These calculated values have been blurred a little, so none is exact

formula; system; functional; result
m-hafnia; C_O-Si_Hf associate; approximate HSE06; trap level Et − Ev (+3/+2) 3.04 eV
alpha-quartz silica; F_O-Ge_Si associate; approximate HSE06; trap level Et − Ev (0/-1) 4.36 eV